Estimates, from a fitted model

Key facts about YPPb2O6
• ML-estimated volume per atom: 14.94 Å³

We note that TlCs5O4 has an ML-estimated formation enthalpy of -1.25 eV/atom.

The room-temperature ML-estimated thermal conductivity of Nb4SnS4 is 3.56 W/(m K).

For the model, Pb0.8Ba0.2F2 (#62) gets an ML-estimated band gap of 5.19 electronvolts.